Estimates, from a fitted model

For each compound: ML-estimated index of refraction; ML-estimated energy gap [electron volts]; ML-estimated mean atomic volume [Å³]; ML-estimated shear modulus μ [GPa]; ML-estimated melting point [K]
As₄DyKS₁₂ is 2.39, 2.23, 25, 11, 820
BF₉Ni₂Rb₂ is 1.41, 5.12, 14.0, 23, 1000
BH₁₀K₃Zn₂ is 1.62, 5.16, 13.8, 11, 680
C₁₂I₁₀O is 2.31, 1.51, 25, 5.4, 650
Fe₀.₉₇₅Mn₀.₀₁₈Mg₀.₀₀₅Ca₀.₀₀₀₈Sr₀.₀₀₁₂CO₃ is 1.83, 3.40, 9.9, 44, 1200
NdSbO3 is 2.17, 3.02, 15.9, 36, 1500
Sr5In3O9F is 1.92, 3.78, 15.1, 47, 1900
B₂S₆SnSr is 2.35, 2.48, 21, 18, 1100
Be₂CuO₈P₂ [P-1] is 1.64, 3.59, 10.9, 45, 1400
H₄IN is 1.76, 4.47, 14.3, 7.6, 480
Ba7In2Se6Cl8 [C2/m] is 2.09, 2.66, 30, 17, 1200
Mg₀.₃₈Sr₀.₃₁Ba₀.₃₁F₁.₉₉Cl₀.₀₁ [Fm-3m] is 1.44, 9.73, 14.7, 31, 1300
barium copper chloride (Ba₂CuCl₆) is 1.79, 2.66, 26, 12, 960
O₄PTa is 1.93, 3.66, 12.6, 52, 1400
rubidium gallium arsenide (Rb₃GaAs₂) is 2.63, 1.10, 36, 8, 930
Pb₀.₅₉₁Cd₀.₂₇₇Y₀.₀₀₁₃Eu₀.₁₃₀₇F₂ is 1.67, 4.36, 15.6, 24, 1100
Ca₂K₄MnO₁₀P₂ is 1.63, 4.70, 14.5, 33, 1400
selenium tetrafluoride (SeF₄) is 1.49, 5.94, 15.7, 7.0, 250
aluminum mercury sulfide (Al₂Hg₂S₅) is 2.54, 2.68, 22, 20, 1100
silver manganese fluoride (AgMnF₃) is 1.60, 4.64, 13.4, 23, 1000
As₂Cd₂CuO₈ is 1.86, 2.96, 13.2, 32, 1300
F₃FeH₄N is 1.48, 3.98, 9.0, 19, 560
K₂Mg₂O₁₂Se₃ is 1.60, 5.11, 14.3, 26, 1000
SrH12S6Cl2 is 1.74, 4.33, 16.0, 5.9, 440